These calculated values have been blurred a little, so none is exact.

The approximate HSE06 result for the substitutional impurity energy in the second atomic plane of silicon, referenced to the principal interface site of arsenic substituted for germanium or silicon at the interface of Si0.5Ge0.5 grown on Si(001) (impurity sheet density 1.69×10¹⁴ cm⁻²) (remark: the alloy is an ordered stand-in) is about 0.03 eV.
Result for the complex formed by a vacancy on the molybdenum sublattice and a nitrogen dopant on a sulfur site (VMo–NS) in molybdenite (molybdenum disulfide) (P6_3/mmc) (remark: N_S–v_Mo(-1) can rearrange into a lower defect; the host may rearrange around N_S–v_Mo(-2); N_S–v_Mo can rearrange into a lower defect), approximate r2SCAN level, transition level ε(2−/−) measured from the VBM: about 0.6 eV.
Entry for the complex formed by a phosphorus dopant on a silicon site and a boron dopant on a silicon site (PSi–BSi) in disilicon dinitride oxide (Si2N2O) (Cmc2_1): approximate r2SCAN metastable transition level ε(2−/−) measured from the VBM = about 3.9 eV.
Note that the approximate r2SCAN lowest energy found at a separation of 3.74 Å relative to the nearest-neighbor pair (charge state +1) for the complex formed by an oxygen dopant on a nitrogen site and a boron dopant on a gallium site (ON–BGa) in hexagonal gallium nitride is about 0.32 eV.
If approximate r2SCAN+rVV10 with HSE06 band edges is used for cubic CdTe(110) deposited on tetragonal ZrO2(100), the resulting VBO (CdTe relative to ZrO2) is 3.2 eV.
Checked the approximate HSE06+SOC energy change on segregation from the bulk for the Ga-on-Ge defect in atomic layer 4 (site 7, next to 3 Ge and 1 Si atoms) of the Si0.5Ge0.5/amorphous Ti0.50(Si,Ge)0.50 junction, wide sample 7 and got -0.6 eV.
For a crystalline Ni3Ta gate on a-HfO2, with 7 interfacial O atoms per nm² (remark: a learned potential made the glass), the unrelaxed work of separation at the approximate r2SCAN level of theory is 3.83 J/m².
In the case of interstitial nickel diffusion in wurtzite aluminum nitride (q = +2, unpaired electrons: 2), the energy barrier for migration within the (0 0 1) plane from approximate r2SCAN is 1.88 eV.
For C40 NbGe2(10-10) on a tetragonal AlInP2(100) [zincblende (110)] substrate (remark: this method failed a lab check: a barrier's change between two metals on one substrate), the E_F − E_v at the interface at the approximate r2SCAN+rVV10 with HSE06 band edges level of theory is 0.98 eV.
For the GaAs/Ga0.1875In0.8125P heterojunction on GaAs0.75Sb0.25(001), approximate HSE06+SOC gives the VBO (GaAs relative to In0.8125Ga0.1875P) as about 0.29 eV.
Checked the approximate r2SCAN metastable transition level ε(4−/3−) measured from the VBM for the complex formed by a magnesium dopant on a titanium site and a magnesium dopant on a titanium site (MgTi–MgTi) in rutile (titanium dioxide) (remark: sensitive to the host's soft mode; Mg_Ti–Mg_Ti(-4) may not be converged) and got -0.02 eV.
The approximate HSE06 data give the solute segregation energy ΔE_seg referenced to a bulk-like site in Si for Zn in place of Ge or Si at the interface of Si0.5Ge0.5 on Si(001) (1.69×10¹⁴ per cm²) (remark: the alloy is an ordered stand-in) as about -0.5 eV.
The binding energy of the complex for neutral pair from neutral constituents (> 0 is attractive) that approximate HSE06 assigns to the complex formed by arsenic on a lattice site and arsenic on a lattice site (AsSi–AsSi) in diamond cubic silicon (Fd-3m) is about 0.1 eV.
The entry for the complex formed by a hydrogen interstitial and a hydrogen interstitial (H_{i}–H_{i}) in wurtzite zinc oxide records the approximate HSE06 binding energy of the complex for neutral pair from neutral constituents (> 0 is attractive) as about 0.0 eV.
What does approximate HSE06 give for the binding energy of the complex for C_{O}^{••••••} + Ta_{Hf}^{•} ⇌ (C_{O}-Ta_{Hf})^{•••••••} (> 0 is attractive) of the complex formed by a tantalum dopant on a hafnium site and a carbon dopant on an oxygen site (TaHf–CO) in monoclinic hafnium oxide (P2_1/c) (remark: C_O–Ta_Hf(+7) may not be converged; the host may rearrange around C_O(+6); C_O(+6) may not be converged)? -2.0 eV.
